These calculated values have been blurred a little, so none is exact

* zinc-blende GaSb, -1 state of interstitial Cl: approximate r2SCAN long-range migration barrier (in all three dimensions) 1.02 eV
* GeO2 (P3121), -1 state of F_int, α-quartz: approximate r2SCAN migration barrier (along [0 0 1]) 0.32 eV